Estimated by a model fitted to DFT

[ML-estimated r2SCAN] silicon, +1 state of Pd on interstitial sites: hopping barrier for long-range diffusion = 0.29 eV
[ML-estimated HSE06] tetragonal zirconium dioxide (P42/nmc), interstitial vanadium diffusion, tetragonal, charge state +2: migration barrier = 2.31 eV
[ML-predicted HSE06] SiC, Bi_Si bound to a nearest-neighbour Si vacancy carrying total charge +3, 3C: long-range migration barrier = 7.25 eV
[surrogate r2SCAN] germanium, interstitial Cl atoms [-1]: long-range migration barrier = 1.24 eV